# Learned estimates of DFT results

At the ML-r²SCAN+rVV10 level, Ge19Sb21Te13S47 glass (at.%) (remark: a learned potential made the glass) shows a formation energy per atom (E_form) of -0.17 eV per atom.
According to ML-r²SCAN+rVV10, Al0.67Si0.22Zr0.11O0.781N0.589 glass (remark: a learned potential made the glass) has a formation energy per atom (E_form) of -2.34 eV per atom.
According to ML-r²SCAN+rVV10, amorphous W81La11Si8 oxynitride with 5% N (remark: a learned potential made the glass) has a formation energy per atom (E_form) of -2.38 eV per atom.
At the ML-r²SCAN level, amorphous W54Al40P6 (remark: a learned potential made the glass) shows a formation energy per atom (E_form) of 0.11 eV per atom.
At the ML-r²SCAN+rVV10 level, (HfO2)0.615(SnO2)0.286(Al2O3)0.099 glass (remark: a learned potential made the glass) shows a formation energy per atom (E_form) of -3.09 eV per atom.
At the ML-r²SCAN+rVV10 level, amorphous In43Al30Zn20Sn7 oxide (remark: a learned potential made the glass) shows a formation energy per atom (E_form) of -2.17 eV per atom.
According to ML-r²SCAN+rVV10, (ZnO)0.865(HfO2)0.094(In2O3)0.042 glass (remark: a learned potential made the glass) has a formation energy per atom (E_form) of -1.83 eV per atom.
According to ML-r²SCAN+rVV10, amorphous Si53Al30Ba17 oxide (remark: a learned potential made the glass) has a formation energy per atom (E_form) of -3.14 eV per atom.
According to ML-r²SCAN+rVV10, amorphous Ge58Co25Pb11La6 oxide (remark: a learned potential made the glass) has a formation energy per atom (E_form) of -1.86 eV per atom.
According to ML-r²SCAN+rVV10, amorphous Hf88Zr7Al5 oxide (remark: a learned potential made the glass) has a formation energy per atom (E_form) of -3.71 eV per atom.
According to ML-r²SCAN+rVV10, Ge10Te32Se58 glass (at.%) (remark: a learned potential made the glass) has a formation energy per atom (E_form) of 0.01 eV per atom.
According to ML-r²SCAN+rVV10, amorphous Mg67Si33 oxynitride with 39% N (remark: a learned potential made the glass) has a formation energy per atom (E_form) of -2.21 eV per atom.
At the ML-r²SCAN+rVV10 level, amorphous Ta82Ti18 oxide (remark: a learned potential made the glass) shows a formation energy per atom (E_form) of -3.07 eV per atom.
At the ML-r²SCAN level, amorphous Se52B38N10 (remark: a learned potential made the glass) shows a formation energy per atom (E_form) of -0.35 eV per atom.
At the ML-r²SCAN+rVV10 level, amorphous Sn54In37W9 oxide (remark: a learned potential made the glass) shows a formation energy per atom (E_form) of -1.82 eV per atom.
According to ML-r²SCAN+rVV10, Ta41Mo12H47 glass (at.%, ρ = 1.723 g/cm³) (remark: a learned potential made the glass) has a formation energy per atom (E_form) of -0.03 eV per atom.
According to ML-r²SCAN+rVV10, C80N15Si5 glass (ρ = 2.609 g/cm³) (remark: a learned potential made the glass) has a formation energy per atom (E_form) of 0.34 eV per atom.
According to ML-r²SCAN+rVV10, Si0.71La0.22B0.07O1.006N0.566 glass (remark: a learned potential made the glass) has a formation energy per atom (E_form) of -2.40 eV per atom.
According to ML-r²SCAN+rVV10, (SiO2)0.755(ZrO2)0.181(B2O3)0.064 glass (remark: a learned potential made the glass) has a formation energy per atom (E_form) of -3.02 eV per atom.
According to ML-r²SCAN, glassy Co91Ga2B7 (at.%) (remark: a learned potential made the glass) has a formation energy per atom (E_form) of 0.09 eV per atom.
At the ML-r²SCAN level, glassy W69Al31 (at.%) (remark: a learned potential made the glass) shows a formation energy per atom (E_form) of 0.24 eV per atom.
According to ML-r²SCAN+rVV10, Al0.52Ba0.4Si0.08O0.549N0.527 glass (remark: a learned potential made the glass) has a formation energy per atom (E_form) of -2.16 eV per atom.
At the ML-r²SCAN+rVV10 level, amorphous Si41Ti40In19 oxide (remark: a learned potential made the glass) shows a formation energy per atom (E_form) of -2.90 eV per atom.
At the ML-r²SCAN+rVV10 level, Ge18As76Te6 glass (at.%) (remark: a learned potential made the glass) shows a formation energy per atom (E_form) of 0.09 eV per atom.
At the ML-r²SCAN+rVV10 level, Sb32Te44S24 glass (at.%) (remark: a learned potential made the glass) shows a formation energy per atom (E_form) of -0.06 eV per atom.
According to ML-r²SCAN+rVV10, Zr7Te45S48 glass (at.%) (remark: a learned potential made the glass) has a formation energy per atom (E_form) of -0.09 eV per atom.
At the ML-r²SCAN+rVV10 level, (HfO2)0.795(Al2O3)0.127(Ta2O5)0.078 glass (remark: a learned potential made the glass) shows a formation energy per atom (E_form) of -3.54 eV per atom.
According to ML-r²SCAN+rVV10, (SiO2)0.814(CaO)0.155(P2O5)0.031 glass (remark: a learned potential made the glass) has a formation energy per atom (E_form) of -2.99 eV per atom.
According to ML-r²SCAN+rVV10, Ge35Sb9Te56 glass (at.%) (remark: a learned potential made the glass) has a formation energy per atom (E_form) of 0.05 eV per atom.
At the ML-r²SCAN+rVV10 level, In2O3–SnO2–ZnO glass (42.9 mol% In2O3, 51.4 mol% SnO2, 5.7 mol% ZnO) (remark: a learned potential made the glass) shows a formation energy per atom (E_form) of -1.76 eV per atom.
According to ML-r²SCAN+rVV10, Si47C41H9B3 glass (ρ = 2.181 g/cm³) (remark: a learned potential made the glass) has a formation energy per atom (E_form) of 0.28 eV per atom.
According to ML-r²SCAN+rVV10, amorphous Al54Bi46 oxide (remark: a learned potential made the glass) has a formation energy per atom (E_form) of -2.34 eV per atom.